Surrogate-model predictions for known or invented materials (not simulated directly).

Calculations on La4S3 (space group Cmmm) with ML-r2SCAN yield a shear modulus of elasticity of 33 GPa.
With ML-r2SCAN+rVV10, we obtain for Fm-3m CoSi2(110) deposited on Fd-3m ZnGa2O4(100) (remark: this method failed a lab check) a work of interfacial separation of 2.4 J/m2.
Calculations on F_Te in KTlHfTe3 (space group P21/m) with ML-HSE06 (remark: further charges may be stable) yield a (0/-1) CTL above the VBM of 1.0 eV.
Calculations on NH4LiPO3Co·H2O (space group Pc) with ML-r2SCAN and r2SCAN+rVV10 yield an ε(0) of 5.9.
With ML-r2SCAN+rVV10, we obtain for P63/mmc C(0001) deposited on C2/m Ca3V2O8(100) (remark: this method failed a lab check) a work of interfacial separation of 0.3 J/m2.
Calculations on the (110) surface of WCr4Co (space group P4/mmm) with ML-r2SCAN yield a specific surface energy of 2.7 J/m2.
With ML-r2SCAN+rVV10, we obtain for GdZnAlSi2 (space group P3m1) a shear modulus of elasticity of 51 GPa.
With ML-r2SCAN+rVV10, we obtain for NpHSeS (space group R3m) an electron effective mass m* of 9 m0.
With ML-r2SCAN, we obtain for the Na2LiIrNb2O6(0001) surface (space group P63/mmc) an E_vac − E_VBM of 1.4 eV.
With ML-r2SCAN, we obtain for ZrCuZn5 (space group P4/mmm) a plasma frequency ω_p of 5.1 eV.
With ML-r2SCAN+D3, we obtain for amorphous Sb17As8Se75 (remark: a learned potential made the glass) an energy of formation (E_form) of 0.0 eV per atom.
Calculations on a CoAl(110) coating on wurtzite-type AlN(11−20) with ML-r2SCAN+rVV10 with HSE06 band edges yield an n-type barrier height of 3.0 eV.
Calculations on amorphous Zr77Y23 oxynitride with 24% N with ML-r2SCAN+rVV10 (remark: a learned potential made the glass) yield an E of 137 GPa.
With ML-HSE06, we obtain for a (10-10) slab of dysprosium(III) hydroxide (Dy(OH)3) (space group P63/m) (from the bulk band edges) (remark: 4f levels left out) an E_vac − E_VBM of 6.5 eV.
With an ML model of a dielectric-dependent hybrid with spin–orbit coupling, we obtain for the PbSnO3/PbTiO3 heterojunction (substrate: LaScO3(001)) (remark: this method failed a lab check) a band offset VBM(PbSnO3) − VBM(PbTiO3) of -0.5 eV.
Calculations on C2/c Ta2O5(110) on Pnma SrV2O6(100) with ML-r2SCAN+rVV10 with HSE06 band edges yield a band offset VBM(Ta2O5) − VBM(SrV2O6) of 2.7 eV.
With ML-r2SCAN+D3, we obtain for amorphous Si15Se68Te17 (remark: a learned potential made the glass) an energy of formation (E_form) of -0.1 eV per atom.
With ML-r2SCAN, we obtain for the (310) surface of Gd3Ag6Al2 (space group Im-3m) a specific surface energy of 1.2 J/m2.
Calculations on F-43m GaAs(110) grown on R-3m Bi2Te2Se(0001) with ML-r2SCAN+rVV10 with HSE06 band edges yield a band offset VBM(GaAs) − VBM(Bi2Te2Se) of 0.3 eV.
Calculations on Hf8Mo2Fe (space group C2/m) with ML-r2SCAN yield a bulk modulus B of 125 GPa.
With ML-HSE06, we obtain for MnPt5Bi (space group P4/mmm) a predicted E_gap of 0.0 eV.
Calculations on the GaAs/Si heterojunction (substrate: Si(001)) with ML-HSE06 with spin–orbit coupling (remark: this method failed a lab check) yield a band offset VBM(GaAs) − VBM(Si) of 0.5 eV.
Calculations on a-TeLaSiHfOxNy (Te:La:Si:Hf = 72:11:8:9, O:N = 80:20) with ML-r2SCAN+rVV10 (remark: a learned potential made the glass) yield an E of 56 GPa.
With ML-HSE06, we obtain for Ho_Cd in ordered Mg0.125Zn0.75Cd0.125Se (space group P-43m) (remark: further charges may be stable; 4f levels left out) a (+1/0) CTL above the VBM of 2.4 eV.
With ML-r2SCAN+rVV10, we obtain for Cd3PIBr2 (space group Pm) an electron effective mass m* of 0.21 m0.
With ML-r2SCAN, we obtain for Pt3Mo on amorphous HfO2 (remark: a learned potential made the glass) an ideal work of separation with unrelaxed surfaces of 2.0 J/m2.
With ML-r2SCAN, we obtain for Mg5Zn (space group P4/mmm) a shear modulus of elasticity of 21 GPa.
With ML-r2SCAN with HSE06 band edges, we obtain for N_O in ordered Ga0.5Al1.5O3 (space group R-3) (in the growth that favours it most) (remark: further charges may be stable) a formation energy with the Fermi level at midgap of 2.5 eV.
Calculations on the In0.25Al0.75As0.6875Sb0.3125/MgSe0.9375Te0.0625 heterojunction (substrate: InP(001)) with ML-HSE06 with spin–orbit coupling (remark: this method failed a lab check) yield a band offset VBM(In0.25Al0.75As0.6875Sb0.3125) − VBM(MgSe0.9375Te0.0625) of 1.7 eV.
With ML-HSE06, we obtain for amorphous 74.2SiO2·19.5La2O3·6.3Y2O3 (remark: a learned potential made the glass) a predicted E_g including tail states of 5.8 eV.
With ML-r2SCAN+rVV10, we obtain for PbNb2O6 (space group C2/c) an ε(0) of 50.
Calculations on Sc10Ge7N5O16 (space group C2/m) with ML-r2SCAN yield a bulk modulus B of 104 GPa.